Q: What does ML-r²SCAN give for a LuGaN2(110) slab [Pmc2_1, no. 26] (from the bulk band edges)?
A: The ionisation energy is 4.06 eV.

Task: estimate the ML-HSE result for a BaNi(PO4)2(0001) slab [P-3, no. 147] (from the bulk band edges).
Answer: ionisation energy 7.18 eV

Q: What does ML-HSE give for a Zn2PtWO6(100) slab [Fm-3m, no. 225] (from the bulk band edges)?
A: The ionisation energy is 5.83 eV.

Task: estimate the ML-HSE result for a Sc3InO6(2-1-16) slab [R3, no. 146] (from the bulk band edges).
Answer: ionisation energy 7.14 eV

Q: What does ML-HSE give for the (11-20) surface plane of GeO2 (germanium(IV) oxide) [P6_222, no. 180] (from the bulk band edges)?
A: The ionisation energy is 10.09 eV.

Q: What does ML-HSE give for an Ag2SnTeSe2(100) slab [Cmc2_1, no. 36] (from the bulk band edges)?
A: The ionisation energy is 5.52 eV.

Q: What does ML-HSE give for a SrTeF6(100) slab [Fdd2, no. 43] (from the bulk band edges)?
A: The ionisation energy is 9.20 eV.

Q: What does ML-r²SCAN give for the (10-1) surface of Ca2ScNbO6 [P21/m] (from the bulk band edges)?
A: The ionisation energy is 5.49 eV.

Q: What does ML-HSE give for the (21-30) surface of Ga2S3 [P61] (from the bulk band edges)?
A: The ionisation energy is 6.65 eV.

Task: estimate the ML-r²SCAN+rVV10 result for the (10-13) surface plane of GeSe (germanium(II) selenide) [P6_3/mmc, no. 194] (from the bulk band edges).
Answer: ionisation energy 4.52 eV

Q: What does ML-HSE give for a Na3NbTl3Br17(100) slab [C2/m, no. 12] (from the bulk band edges)?
A: The ionisation energy is 7.49 eV.

Q: What does ML-HSE give for a Ba8Ca2Te5S5(10-2) slab [P2_1, no. 4] (from the bulk band edges)?
A: The ionisation energy is 4.68 eV.

Q: What does ML-r²SCAN+rVV10 give for an AgBiP2S6(01-1) slab [P-1, no. 2] (from the bulk band edges)?
A: The ionisation energy is 5.99 eV.

Q: What does ML-HSE give for a CaZnS2(101) slab [Pnma, no. 62] (from the bulk band edges)?
A: The ionisation energy is 5.95 eV.

Q: What does ML-HSE give for a RbZnSb(10-10) slab [P6_3/mmc, no. 194] (from the bulk band edges)?
A: The ionisation energy is 3.08 eV.

Q: What does ML-HSE give for a HgGaPSe(01-15) slab [R3m, no. 160] (from the bulk band edges)?
A: The ionisation energy is 5.60 eV.

Task: estimate the ML-r²SCAN+rVV10 result for a Pb2CdO2F2(100) slab [C2/m, no. 12] (from the bulk band edges).
Answer: ionisation energy 5.46 eV

Task: estimate the ML-HSE result for an AgHg2AlSe4(001) slab [I-42m, no. 121] (from the bulk band edges).
Answer: ionisation energy 5.81 eV

Q: What does ML-r²SCAN give for a Ta2Ni3S8(100) slab [Pbam, no. 55] (from the bulk band edges)?
A: The ionisation energy is 5.68 eV.

Q: What does ML-r²SCAN+rVV10 give for a TlIn(BO3)2(0001) slab [R-3, no. 148] (from the bulk band edges)?
A: The ionisation energy is 6.86 eV.

Q: What does ML-HSE give for a Cs4Zr5O12(0001) slab [R-3m, no. 166] (from the bulk band edges)?
A: The ionisation energy is 4.61 eV.

Q: What does ML-HSE give for a CoGa14AlO24(100) slab [P1, no. 1] (from the bulk band edges)?
A: The ionisation energy is 8.33 eV.

Task: estimate the ML-r²SCAN result for a Zn6YRh(BO3)6(10-11) slab [R-3, no. 148] (from the bulk band edges).
Answer: ionisation energy 6.41 eV

Task: estimate the ML-r²SCAN result for an AlSbTeS2(010) slab [Cmc2_1, no. 36] (from the bulk band edges).
Answer: ionisation energy 5.50 eV